ML-r²SCAN with hybrid band edges predicts that 4H-SiC with an amorphous Y2Si2O7 overlayer (remark: a learned potential made the glass; this method failed a lab check) has an electron barrier from the semiconductor into the insulator of 1.6 eV. ML-r2SCAN meta-GGA gives a Pt contact to O-terminated diamond (110) a γ_int of 2.8 J/m^2. ML-r²SCAN+rVV10 gives AgSmS2 (space group I41md) a direction-averaged phonon thermal conductivity of the isotopically pure crystal at 300 K from the Boltzmann transport equation with r2SCAN of 1.2 W/(m K). an ML model of a learned potential predicts that amorphous Ga30Mg4Te53Se13 has a mass density ρm of 5.0 g cm⁻³. ML-r2SCAN meta-GGA predicts that GaTaCo2 (space group P63/mmc) has a ρ(300 K) of 81 micro-ohm cm. ML-r2SCAN meta-GGA predicts that the (110) face of silver gallium sulfide (AgGaS2) (space group I-42d) (from the bulk band edges) has an E_vac − E_VBM of 6.0 eV. ML-r2SCAN meta-GGA predicts that ZrCuPd4 (space group C2/m) has an enthalpy of formation of -0.5 eV atom⁻¹. ML-r²SCAN+rVV10 with HSE06 band edges predicts that Fd-3m MgAl2O4(110) on I4/mcm SrS2(001) has a hole barrier from the film into the substrate of -3.0 eV. ML-r2SCAN meta-GGA gives MoTa4CO4 (space group C2) an estimated Eg of 0.0 eV. ML-DD-r²SCANH with spin-orbit coupling gives Ge2Bi26TeO42 (space group Cmce) an estimated Eg of 3.0 eV. ML-r²SCAN+rVV10 with HSE06 band edges gives the point defect Cu_i in Sb8Se3S9 (space group P-1) (Δμ at the growth limit of lowest defect ΔHf) (remark: further charges may be stable) a defect formation energy at mid-gap of 0.4 eV. ML-HSE06 on a learned potential's paths gives vacancy-mediated oxygen self-diffusion in calcium hafnate (CaHfO3) (space group Pnma) (ion charge: -2, path: the easiest) a migration energy of 0.6 eV. ML-r²SCAN with HSE06 band edges predicts that the point defect Al_Mg in MgSrAsF (space group P4/nmm) (remark: further charges may be stable) has an E(0/1+) - E_VBM of 2.3 eV. ML-r2SCAN meta-GGA gives the (103) face of InAg3Sc4 (space group P4/mmm) a work function Φ of 3.7 eV. ML-DFT-LDA gives CdZn3C (space group Pm-3m) a bulk modulus B0 of 117 GPa. ML-r2SCAN meta-GGA predicts that a-Co-Fe-B-Ta (38 at.% Fe, 15 at.% B and 6 at.% Ta, balance Co) (remark: a learned potential made the glass) has a material density of 8.9 g cm⁻³.